* InGaO3 (0001) [P6_3/mmc] with a LaBr3 (10-10) [P6_3/m] overlayer: ML-r²SCAN+rVV10 with HSE06 band edges valence offset (film less substrate) 1.01 eV